Estimates, from a fitted model

Columns: ML-estimated band gap [eV]; ML-estimated thermal conductivity [W/(m K)]; ML-estimated volume per atom V₀ [Å^3]
P2_1 KEuSiSe4: 1.44, 1.0, 28.2
Cu0.94Ag0.06SnS2: 1.27, 1.2, 21.1
Sc1.4Y0.6Mo3O12: 3.62, 2.6, 16.31
Li2Te4BiIn: 0.62, 0.77, 29.3
Cs2CdCu2S4: 1.45, 0.74, 25.6
BaTi0.15Mn0.85O3: 2.15, 1.9, 13.21
SbAg6S5Cl: 1.53, 0.20, 21.6
Sb0.51Mo0.49O2: 1.82, 2.9, 14.07
Fm-3m Cs1.9K0.1AgBiBr6: 2.13, 0.34, 36.2
Ag2Se0.83S0.17: 0.48, 0.26, 20.1
Na0.94Li0.06FeAs: 0.43, 4.8, 18.36
EuGdS2O9: 3.48, 3.6, 12.65
K2NaYBr6: 5.16, 0.72, 33.6
CsTmSc6CdSe12: 1.36, 1.3, 25.8
Sr3Bi4I4O10: 2.49, 1.0, 20.7
CsPrGeS4: 3.29, 0.9, 28.1
Zn0.08Mg0.92WO4: 4.11, 3.7, 10.97
R-3m YN2O: 3.03, 9, 12.58
Pb0.03Ni0.97S2: 0.47, 5.5, 15.69
Cs2Ge3(SbS5)2: 2.52, 0.74, 27.7
Ga2ZrGeS6: 2.08, 1.5, 22.3
Al1.99Cu0.01Se2.99: 3.05, 2.0, 24.7
BaAgBS3: 2.83, 0.74, 22.1
Ce2W7Cl2O17: 1.57, 4.2, 13.69
Rb6SeCl4: 3.78, 1.0, 37.2
PdW0.1Te0.9O3: 2.13, 2.9, 14.91
Na2Ge0.95Mo0.05Se3: 2.14, 0.79, 26.5
Ba1.9Ca0.1NiWO6: 3.20, 3.4, 13.06
Pmn2_1 NaZn2GaO4: 3.66, 9, 12.57
Na4Mg(SnSe3)2: 1.98, 0.66, 25.4
Ama2 BaHgSiSe4: 2.73, 0.52, 29.0
CoAs4: 0.27, 7.5, 17.59